Compound; Space group; System; Functional; Remark; E(0/−) - E_VBM [eV]
Cu2MgSiTe4; I-42m; Li_Mg defect; ML-r²SCAN+rVV10 with HSE06 band edges; further charges may be stable; 0.05